These calculated values have been blurred a little, so none is exact.

System: Sb2Te2Se/ZrNBr bilayer (remark: this method failed a lab check: barrier for holes); functional: approximate r2SCAN+rVV10 with HSE06 band edges; hole barrier from the lower sheet into the upper: about -1.76 eV.
Q: What is the approximate r2SCAN+rVV10 with HSE06 band edges hole barrier from the lower sheet into the upper for MoxW1−xTe2 (x = 0.5)/InSe bilayer (remark: this method failed a lab check: barrier for holes)? A: -1.00 eV.
At the approximate r2SCAN+rVV10 with HSE06 band edges level, the hole barrier from the lower sheet into the upper for InSe on WSi2N4 (remark: this method failed a lab check: barrier for holes) is 1.49 eV.
For the hole barrier from the lower sheet into the upper of SnSe2 on HfS3 (remark: this method failed a lab check: barrier for holes), approximate r2SCAN+rVV10 with HSE06 band edges yields about 0.1 eV.
Going by approximate r2SCAN+rVV10 with HSE06 band edges, the hole barrier from the lower sheet into the upper for SnO/CH bilayer (remark: this method failed a lab check: barrier for holes) should be 0.02 eV.
In this work, the hole barrier from the lower sheet into the upper for GaTe/ZrSe3 bilayer (remark: this method failed a lab check: barrier for holes) at the approximate r2SCAN+rVV10 with HSE06 band edges level is about -0.50 eV.
Based on approximate r2SCAN+rVV10 with HSE06 band edges, the hole barrier from the lower sheet into the upper for MoSTe/WSe2 bilayer (remark: this method failed a lab check: barrier for holes) is estimated at about -0.3 eV.
At the approximate r2SCAN+rVV10 with HSE06 band edges level, the hole barrier from the lower sheet into the upper for YOBr/MoSi2N4 bilayer (remark: this method failed a lab check: barrier for holes) is 2.18 eV.
This section concerns MoSeTe/PdSe2 bilayer (remark: this method failed a lab check: barrier for holes), whose hole barrier from the lower sheet into the upper in approximate r2SCAN+rVV10 with HSE06 band edges is about -1.2 eV.
Approximate r2SCAN+rVV10 with HSE06 band edges | MoxW1−xTe2 (x = 0.75)/WS2 bilayer (remark: this method failed a lab check: barrier for holes) | hole barrier from the lower sheet into the upper | about -0.86 eV
Approximate r2SCAN+rVV10 with HSE06 band edges | PdSe2/TiNBr bilayer (remark: unreliable, as it has next to no gap; this method failed a lab check: barrier for holes) | hole barrier from the lower sheet into the upper | -0.46 eV
For Mo0.5W0.5Te2 on PtSeTe (remark: this method failed a lab check: barrier for holes), the hole barrier from the lower sheet into the upper at the approximate r2SCAN+rVV10 with HSE06 band edges level of theory is about 0.2 eV.
For HfS2 on WS2 (remark: this method failed a lab check: barrier for holes), the approximate r2SCAN+rVV10 with HSE06 band edges hole barrier from the lower sheet into the upper is about 0.7 eV.
Approximate r2SCAN+rVV10 with HSE06 band edges predicts the hole barrier from the lower sheet into the upper for HfS3 on Bi2Te2S (remark: this method failed a lab check: barrier for holes) to be 0.77 eV.
Approximate r2SCAN+rVV10 with HSE06 band edges predicts the hole barrier from the lower sheet into the upper for WSi2N4/WSeS bilayer (remark: this method failed a lab check: barrier for holes) to be about 0.09 eV.
For CH/AlOCl bilayer (remark: this method failed a lab check: barrier for holes), we find the approximate r2SCAN+rVV10 with HSE06 band edges hole barrier from the lower sheet into the upper to be about -3.36 eV.
